Output of a DFT surrogate for materials that may not exist.

We ran ML-r²SCAN+rVV10 with HSE06 band edges on monolayer PtS2 on Mg(0001) (remark: this method failed a lab check) and found that its n-type SBH is 1.24 eV.